Surrogate-model predictions

According to estimated HSE06, the Li–W complex (Li(i)–W(Hf)) in baddeleyite-type hafnia (remark: shallow levels aren't counted) has a (0/-2) level's depth below the conduction band minimum of 0.55 eV.